Surrogate-model predictions

baddeleyite-type hafnium(IV) oxide, N_i–Ba_Hf center by surrogate hybrid DFT (HSE06) → binding energy (positive if they attract) (Ba_Hf(-2) + N_i(+2) → Ba_Hf–N_i(0)) 1.86 eV
alpha-aluminum(III) oxide, Zn_Al–Ca_Al center by ML-hybrid DFT (HSE06) → binding energy (positive if they attract) (between neutral defects) 0.58 eV